ML-r2SCAN predicts that a crystalline W3TiN4/a-HfO2 stack (remark: a learned potential made the glass; this method failed a lab check) has a Φm,eff of 4.21 eV.
ML-r2SCAN gives BeSb on amorphous HfSiO4 (remark: a learned potential made the glass; this method failed a lab check) a Φm,eff of 4.06 eV.